Estimated by a model fitted to DFT

We ran ML-r2SCAN+rVV10 on rock salt-structured VN (001) covered by Rh (001) (remark: this method has passed no lab check, and failed one on pairs that react) and found that its W_sep is 2.9 J/m².
We ran ML-r2SCAN+rVV10 on Im-3m Li(110) on Fm-3m Al(111) and found that its W_sep is 1.47 J/m².
When hexagonal C (0001) with an orthorhombic V3B4 (110) overlayer is calculated with ML-r2SCAN+rVV10, the W_sep is 0.4 J/m².
When orthorhombic SrNbO3 (100) with a cubic LaSn3 (110) overlayer is calculated with ML-r2SCAN+rVV10, the W_sep is 1.27 J/m².
When cubic Mg2Ge (110) with a hexagonal Zn (0001) overlayer is calculated with ML-r2SCAN+rVV10 (remark: this method failed a lab check: work of separation), the W_sep is 1.21 J/m².
We ran ML-r2SCAN+rVV10 on rock-salt LiI (111) with a tetragonal Nb5Si3 (100) overlayer (remark: this method failed a lab check: work of separation) and found that its W_sep is 0.87 J/m².
We ran ML-r2SCAN+rVV10 on Pm-3m TbZn(110) on P42/mnm TiO2(101) (remark: this method failed a lab check: work of separation) and found that its W_sep is 2.32 J/m².
When monoclinic Nb2Se3 (10-1) with a CrB-type TaB (010) overlayer is calculated with ML-r2SCAN+rVV10, the W_sep is 2.53 J/m².
When Pm-3m TmIn3(110) on P63/mcm Zr5Ge3(10-10) is calculated with ML-r2SCAN+rVV10, the W_sep is 2.75 J/m².
We ran ML-r2SCAN+rVV10 on orthorhombic BaZnF4 (010) with an orthorhombic Ag2BaSnS4 (001) overlayer and found that its W_sep is 0.3 J/m².
We ran ML-r2SCAN+rVV10 on Pm-3m NdZn(100) on I4/mcm Hf2Si(101) and found that its W_sep is 2.9 J/m².
When cubic LuPd (100) with an orthorhombic ZrSi (010) overlayer is calculated with ML-r2SCAN+rVV10, the W_sep is 2.78 J/m².
We ran ML-r2SCAN+rVV10 on cubic ZrMo2 (100) with a rock-salt ThSe (100) overlayer and found that its W_sep is 2.42 J/m².
When hexagonal Co (0001) with a δ-Ni2Si (101) overlayer is calculated with ML-r2SCAN+rVV10, the W_sep is 4.27 J/m².
When cubic GaN (110) with a monoclinic BaBiO3 (10-1) overlayer is calculated with ML-r2SCAN+rVV10, the W_sep is 1.55 J/m².
When hexagonal Ti5Si3 (0001) with a TaN (11-20) [P-6m2] overlayer is calculated with ML-r2SCAN+rVV10, the W_sep is 4 J/m².